Ba₄AsPF₂ (P2/m, #10)
functional: ML-DFT-r2SCAN
non-SOC r2SCAN band gap: 1.2 eV

Na3LiBi4Se8 (R-3m)
functional: ML-DFT-r2SCAN
non-SOC r2SCAN band gap: 1.4 eV

Sr₇CaTl₈O₂₀ (P-1, #2)
functional: ML-DFT-r2SCAN
non-SOC r2SCAN band gap: 0.7 eV

Ca₆HfO₈ (Fm-3m, #225)
functional: ML-DFT-r2SCAN
non-SOC r2SCAN band gap: 4.9 eV

YGaI4 (C2/m)
functional: ML-DFT-r2SCAN
non-SOC r2SCAN band gap: 1.2 eV

CsAuSe (Cmcm, #63)
functional: ML-DFT-r2SCAN
non-SOC r2SCAN band gap: 2.2 eV

Rb2PbIBrCl2 (I4mm)
functional: ML-DFT-r2SCAN
non-SOC r2SCAN band gap: 2.9 eV

Ra3Sb2 (R-3c)
functional: ML-DFT-r2SCAN
non-SOC r2SCAN band gap: 0.8 eV

LiMg₂ReN₄ (P2₁/m, #11)
functional: ML-DFT-r2SCAN
non-SOC r2SCAN band gap: 2.5 eV

HgZnSe₂ (Pmc2₁, #26)
functional: ML-DFT-r2SCAN
non-SOC r2SCAN band gap: 0.5 eV

Na3NiB3O8 (R-3m)
functional: ML-DFT-r2SCAN
non-SOC r2SCAN band gap: 1.3 eV

ZnGa(CN₂)N (Pmn2₁, #31)
functional: ML-DFT-r2SCAN
non-SOC r2SCAN band gap: 3.0 eV